ML-r2SCAN+rVV10 with HSE06 band edges gives Pm-3m FeNi3(110) on P21/c ZrO2(110), fit 2 (remark: this method failed a lab check) an electron barrier of 1.6 eV. ML-r2SCAN with HSE06 band edges gives ScNi₂/AlGaN₂(0001) (remark: this method failed a lab check) an electron barrier of 1.3 eV.